Estimated by a model fitted to DFT

{"formula": "rhombohedral Pd₂₀Te₇(01-12)/AlB2-type ThNi₂(10-10) interface", "xc": "ML-r2SCAN+rVV10", "work of separation [J/m²]": 3.2}
{"formula": "rhombohedral Ni₃Se₂(10-11)/tetragonal Rb₂HgO₂(001) interface", "xc": "ML-r2SCAN+rVV10", "remark": "this method failed a lab check: work of separation", "work of separation [J/m²]": 0.3}
{"formula": "Ti(0001)/Al-terminated aluminium diboride-structured AlB₂(0001) stack", "xc": "ML-r2SCAN+rVV10", "remark": "this method has passed no lab check, and failed one on pairs that react", "work of separation [J/m²]": 4.2}
{"formula": "orthorhombic Sr₂Ta₂O₇(010)/hexagonal InN(11-20) interface", "xc": "ML-r2SCAN+rVV10", "work of separation [J/m²]": 0.8}